Values estimated by a neural network

* Pnma SrCaSi(100) on P-3m1 magnesium iodide (0001): ML-r²SCAN+rVV10 with HSE06 band edges barrier height for holes going from SrCaSi to MgI2 3.94 eV
* P-3m1 magnesium chloride (0001) on F-43m copper(I) iodide (110): ML-r²SCAN+rVV10 with HSE06 band edges barrier height for holes going from MgCl2 to CuI -3.37 eV
* Pn-3m cuprous oxide (111) on R-3m bismuth telluride (0001): ML-r²SCAN+rVV10 with HSE06 band edges barrier height for holes going from Cu2O to Bi2Te3 0.17 eV
* Pmn2_1 Cu2MgSiS4(110) on Cmcm tin selenide (010), fit 2: ML-r²SCAN+rVV10 with HSE06 band edges barrier height for holes going from Cu2MgSiS4 to SnSe -0.91 eV
* Pnma antimony trisulfide (100) on I-4 CZTS(001), fit 3: ML-r²SCAN+rVV10 with HSE06 band edges barrier height for holes going from Sb2S3 to Cu2ZnSnS4 -0.86 eV
* C2/c ZnSiO3(110) on R3m InSe(0001): ML-r²SCAN+rVV10 with HSE06 band edges barrier height for holes going from ZnSiO3 to InSe -3.13 eV
* P-4m2 AlGaAs2(100) [zincblende (110)] on Imma nickel ferrite (011) [spinel (111)]: ML-r²SCAN+rVV10 with HSE06 band edges barrier height for holes going from AlGaAs2 to NiFe2O4 1.27 eV
* R-3m AgScO2(0001) on Fm-3m GeTe(100): ML-r²SCAN+rVV10 with HSE06 band edges barrier height for holes going from AgScO2 to GeTe -0.98 eV